These calculated values have been blurred a little, so none is exact.

The approximate r²SCAN (VASP, relaxed) functional places the energy change on segregation from the bulk for the In dopant occupying Si site 1 in layer 3 of an amorphous Ti0.50(Si,Ge)0.50 contact to Si0.5Ge0.5 (2 Ge and 2 Si nearest neighbors, sample 3) at about -0.40 eV.
For a system consisting of Sb diffusing interstitially in zircon-type ZrSiO4 (q = -1), the approximate r²SCAN migration energy along [0 0 1] is 0.05 eV.
Note on Pbcm PbO(100) on R-3c Al2O3(0001): work of interfacial separation with approximate r²SCAN+rVV10 is 1.08 J m⁻².
At the approximate HSE level, the migration barrier in all three dimensions for N migration by the vacancy mechanism in AlAs (F-43m, zinc-blende, on As's site, paired with a vacancy of As, charge +1) is about 3.16 eV.
For a cubic Ge(111)/monoclinic Y2SiO5(10-1) junction, the approximate r²SCAN+rVV10 with HSE06 band edges VBO (Ge relative to Y2SiO5) is about 3.7 eV.
Approximate HSE puts the association energy (positive means attraction) for neutral pair from neutral constituents for Hf on In's site next to interstitial H in InGaZnO4 (P2/m, an ordered alloy) at about 0.1 eV.
According to approximate r²SCAN, the dopant energy at the interface relative to that in bulk In0.5Ga0.5As for selenium sitting on arsenic or phosphorus sites where the In0.5Ga0.5As layer meets the underlying InP(001) (at a coverage of 0.72 × 10¹⁴ atoms cm⁻²) equals 0.0 eV.
This section concerns Au on Si's site next to Te on Si's site in diamond cubic Si (Fd-3m), whose association energy (positive means attraction) for neutral pair from neutral constituents in approximate HSE is 2.0 eV.
Approximate HSE | Au on Si's site next to Ge on Si's site in diamond cubic Si (Fd-3m) (remark: at or just beyond a band edge in HSE06) | trap depth E_c − E_t (-1/-2) | -0.19 eV
This section concerns the In-on-Si defect in atomic layer 4 (site 1, next to 4 Si atoms) of the Si/amorphous Pt0.50Si0.50 junction, sample 4, whose energy change on segregation from the bulk in approximate r²SCAN (VASP, relaxed, spin orbit: False) is -0.4 eV.
The approximate HSE number for the migration barrier in the (0 0 1) plane of Pt diffusing interstitially in ZnO (q = 0) is about 2.00 eV.
The table lists the approximate r²SCAN (VASP, relaxed, spin orbit: False) ΔSBH for electrons for a-Ni0.50(Si,Ge)0.50/Si0.5Ge0.5 (contact sample 3, dopant: In on Ge, plane 3, site 2, NN: 3 Ge, 1 Si) as 0.2 eV.
Method: approximate r²SCAN; property: W_sep (unrelaxed); structure: amorphous ZrO2 covered by Cd3Si (remark: a learned potential made the glass); value: about 1.29 J m⁻².
Entry for C on O's site next to Hf on Ga's site in beta-Ga2O3 (C2/m) (remark: the host may rearrange around C_O–Hf_Ga(+2)): approximate PBE0 association energy (positive means attraction) for C_O^{+1} + Hf_Ga^{+1} ⇌ (C_O–Hf_Ga)^{+2} = -0.73 eV.
For the VBO (ZnSe0.6875Te0.3125 relative to Hg0.3125Zn0.6875S) for the ZnSe0.6875Te0.3125/Hg0.3125Zn0.6875S interface (substrate: GaAs(001)), the approximate HSE06+SOC value is 0.95 eV.
The approximate r²SCAN dopant energy at the interface relative to that in bulk Al0.5Ga0.5As for cadmium sitting on aluminum or gallium sites where the Al0.5Ga0.5As layer meets the underlying GaAs(001) (at a coverage of 1.56 × 10¹⁴ atoms cm⁻²) is -0.07 eV.
